Estimates, from a fitted model

# ML-estimated volume resistivity [μΩ cm]
Fe<sub>2</sub>BaGe<sub>2</sub> 258
RhTlAsO 92
EuFe2As1.78P0.22 423